Machine-learning estimates, not calculations

compound	symmetry	system	functional	remark	result
hafnium dioxide	P21/c	Sr(i) diffusion, monoclinic, 2+ charge state	ML-estimated r2SCAN	-	migration barrier 2.35 eV
stannous oxide	P4/nmm	C(i) diffusion, tetragonal, 2+ charge state	ML-predicted r2SCAN	-	migration barrier 1.02 eV
carborundum	P63mc	vacancy-assisted diffusion of substitutional Cu on C sites, 4H, 2- charge state	surrogate r2SCAN	-	migration barrier 3.56 eV
α-Al2O3	R-3c	Ge on Al's site next to Mo on Al's site	ML-HSE06	-	binding energy Eb (energy released on pairing) for Ge(Al)⁻² + Mo(Al)⁻² ⇌ (Ge(Al)-Mo(Al))⁻⁴ -0.05 eV
bixbyite yttrium(III) oxide	-	defect pair of a Ti-on-Y substitution and a Fe interstitial defect	ML-predicted HSE06	shallow levels aren't counted	E(+1/0) - E_VBM 3.92 eV
trisilicon tetranitride	P63/m	Mn(i) diffusion, β-phase, 1+ charge state	ML-r2SCAN	-	migration barrier 0.22 eV
diamond-cubic germanium	Fd-3m	defect pair of a substitutional P impurity and a substitutional S impurity	ML-HSE06	-	binding energy Eb (energy released on pairing) for Fermi energy at the conduction band edge 0.94 eV
wurtzite AlN	P63mc	Ca on Al's site next to interstitial C	estimated HSE06	-	binding energy Eb (energy released on pairing) for Fermi energy at mid-gap 0.74 eV